Q: What does ML-r2SCAN meta-GGA give for Be4VFe3Co3Ir3 in Fmm2?
A: The E_form is -0.30 eV atom⁻¹.

Task: estimate the ML-r2SCAN with HSE06's shift result for non-crystalline Ga0.07Te0.56S0.37 (remark: a learned potential made the glass; this method failed a lab check).
Answer: predicted optical band gap (Tauc) 0.62 eV

Task: estimate the ML-HSE06 hybrid DFT result for Si9H12ISO3 in P21.
Answer: predicted bandgap 3.68 eV

Q: What does ML-r2SCAN, quasi-harmonic to first order give for Sn3PdRh2Sc3 in Cmce, No. 64?
A: The r²SCAN orientation-averaged coefficient of linear thermal expansion at 300 K is 11.2 10⁻⁶/K.

Task: estimate the ML-r2SCAN meta-GGA result for a (3 3 2)-oriented surface of ZnSc4B in P4/nbm, No. 125.
Answer: workfunction 3.37 eV

Q: What does ML-r2SCAN with HSE06 band edges give for V5Si3 on GaN(000-1) (remark: this method failed a lab check)?
A: The Schottky barrier height for electrons is 0.61 eV.

Task: estimate the ML-r2SCAN+rVV10 result for non-crystalline Si0.57C0.29O0.03H0.11 (2.610 g/cc) (remark: a learned potential made the glass).
Answer: modulus of elasticity in tension 183 GPa

Task: estimate the ML-r2SCAN meta-GGA result for tin carbide in P21/m, No. 11.
Answer: shear modulus G 45.5 GPa

Task: estimate the ML-r2SCAN, quasi-harmonic to first order result for ruthenium sesquisilicide in P4/mmm, No. 123.
Answer: r²SCAN orientation-averaged coefficient of linear thermal expansion at 300 K 8.1 10⁻⁶/K

Task: estimate the ML-r2SCAN meta-GGA result for Cd on SiGe(001).
Answer: interfacial energy γ 0.72 J m-2

Task: estimate the ML-r2SCAN+rVV10 result for V(110)/Ta-terminated TaB2(0001) (remark: this method failed a lab check).
Answer: ideal work of separation (W_sep) 5.53 J m-2

Task: estimate the ML-r2SCAN meta-GGA result for the Au(Al) alloy at 400 K.
Answer: grain boundary segregation free energy -0.28 eV

Q: What does ML-HSE06 hybrid DFT give for non-crystalline SiAlYOxNy (Si:Al:Y = 42:39:19, O:N = 93:7) (remark: a learned potential made the glass)?
A: The predicted Eg including tail states is 4.99 eV.

Q: What does ML-r2SCAN+rVV10 give for HoRh(110) (Pm-3m)/Co9Se2(010) (Pbam) (remark: this method failed a lab check)?
A: The separation work is 2.58 J m-2.

Task: estimate the ML-r2SCAN+U+rVV10 and HSE06 result for FrLiNpI6 in P-3m1.
Answer: ε(0) 6.9

Task: estimate the ML-r2SCAN meta-GGA result for Sn4Ba4O11 in Pm, No. 6.
Answer: electron effective mass 0.41 m_0